Estimates for ideal, clean interfaces

Crystal & Functional & Separation work [J/m²] \\
\hline
hexagonal Ta2GaC(0001) deposited on rhombohedral HgIn(11-20) & ML-estimated r2SCAN+rVV10 & 2.8 \\
cubic VIr3(110) deposited on cubic CoSi2(110) & ML-estimated r2SCAN+rVV10 & 5.1 \\